README: all listed values are machine-learned estimates of what the stated method would give and should not be cited as calculations or measurements. Some random noise has been added.

The surrogate r2SCAN result for the interfacial segregation energy of Sb occupying one Si site in the interfacial region of PdAs2/Si(001) (remark: an idealized interface) is about -0.9 eV.
Based on surrogate r2SCAN, the segregation energy (dopant energy at the best interface site minus that inside the semiconductor) for Be on the Ge sublattice sitting between the TiSi film and the Ge(110) surface (remark: an idealized interface) is estimated at about -1.1 eV.
The surrogate HSE06 functional places the cluster binding energy (isolated neutral vacancy and dopants minus the neutral cluster) for a dopant-vacancy complex of composition P4V in Ge at 5.7 eV.
In this work, the best-site segregation energy (interface minus semiconductor interior) for the Ni3Ge/Si(111) heterointerface hosting one Ta atom in an interstitial position (remark: an idealized interface) at the surrogate r2SCAN level is -1.5 eV.
Estimated binding energy (energy released when two neutral defects form a neutral pair) for an interstitial Cu atom with the Cr_i defect as its nearest neighbour in HfO2 (Pca21) (surrogate HSE06): 0.0 eV.
For the capture energy (drop in energy on adding one neutral interstitial to the neutral cluster) of one B atom in an interstitial position held at a vacancy with one Ga on neighbouring lattice sites in germanium, surrogate HSE06 yields 5.4 eV.
This section concerns an interstitial W atom where LaGa2 (relaxed from COD 8101139) meets Si(001) (remark: an idealized interface), whose minimum segregation energy (interface minus semiconductor interior, at the most favourable site) in surrogate r2SCAN is -2.0 eV.
The surrogate HSE06 data give the neutral-state binding energy for the 1NN complex of Sc at a site normally held by Si with the Zn_Si substitutional defect in silicon as 1.7 eV.
With the surrogate r2SCAN functional, the interfacial segregation energy for one Mg atom in place of a host Ge atom at the Ge(001) face beneath a layer of Ag (remark: an idealized interface) works out to -1.5 eV.
